Surrogate-model predictions for possibly hypothetical materials (not calculations):

monoclinic BaTaF7 (space group P21/m); ML-r2SCAN + SOC; spin-splitting coefficient αVB 0.0000 eV Å
CuSO3 (space group P21/c), at 300 K; ML-r2SCAN+rVV10; heat-capacity-weighted phonon–phonon linewidth in per cent of frequency 3.18
monoclinic LiBaGaN2 (space group P21/c); ML-r²SCAN; zero-point energy 57.8 meV atom⁻¹
Pb(001) on YF3(010) (β-YF3 structure); ML-r2SCAN+rVV10 (remark: this method failed a lab check); adhesion work (no more than twice the surface energy of the metal) 0.245 J/m²
orthorhombic PbAlO(ScO3) (space group Pnma); ML-r²SCAN; maximum phonon gap width Δω_max 7 1/cm
CaSc3Ir (space group P-1); ML-r²SCAN; Poisson's ratio ν 0.300
Cd3Fe2Al4Se12 (space group I-42m); ML-r2SCAN+rVV10; E(lowest non-FM order) − E(FM) -322 meV per magnetic atom
monoclinic Ba2Sr2Sc3 (space group Cc); ML-r²SCAN; imaginary part of the interband dielectric function at 1 eV 29.3
tetragonal RbCu2S2 (space group I4/mmm); ML-r²SCAN; mean acoustic wave velocity 2.45 km s⁻¹
orthorhombic BMg2 (space group Imma); ML-r²SCAN; imaginary part of the interband dielectric function at 1 eV 37.5
tetragonal Zn3AlRh12 (space group P4/mmm); ML-r²SCAN; electronic density of states at the Fermi level N(EF) 0.97 per eV per atom
monoclinic Sr3CO4I2 (space group P21/c); ML-r²SCAN; universal anisotropy index (5G_V/GR + KV/KR − 6) 0.90
cubic Co5RaS8 (space group F-43m); ML-r²SCAN; 700–1350 nm absorption cross section per volume of a sphere in water in the small-particle limit 5.85 μm²/μm³
monoclinic ZnAu4 (space group C2/m); ML-r²SCAN; electrical resistivity times electron mean free path (ρ·λ) for transport along the best axis 9.2 ×10⁻¹⁶ Ω m²
monoclinic CdSnSiO5 (space group C2/c); ML-r²SCAN; F_vib including zero-point energy at 50 K 77.2 meV atom⁻¹
orthorhombic SrCaTi3O8 (space group Pmm2); ML-r2SCAN shifted to the HSE06 gap; direct absorption onset at α = 10 μm⁻¹ 4.25 eV
orthorhombic VAsO4F (space group P212121); ML-r2SCAN+U; spacing between the uppermost valence band and the next one of like spin 0.000 eV
Fe4Ni7Au (space group P-1); ML-r²SCAN; minimum plasma frequency 5.27 eV
triclinic C4H7La3FN2O12As3 (space group P-1); ML-r2SCAN+rVV10 shifted to the HSE06 gap; direct absorption onset at α = 1 μm⁻¹ 5.77 eV
tetragonal Ba4Sr3In (space group P4/mmm); ML-r²SCAN; DOS at the Fermi level (SOC included) 0.72 per eV per atom
hexagonal CdS(10-10) on a cubic InAs(110) substrate; ML-r2SCAN+rVV10; shortest film–substrate distance 2.53 Å
Co2GeN (space group R-3m); ML-r²SCAN; volume scaling exponent of the magnetic moment 2.72
triclinic Sr2Ge2PrCu3O8 (space group P-1); ML-r2SCAN shifted to the HSE06 gap; long-wavelength refractive index 2.13
monoclinic U3CoP6Pt24Rh (space group C2/m); ML-r²SCAN; solar absorptance of an opaque sample 39.8 %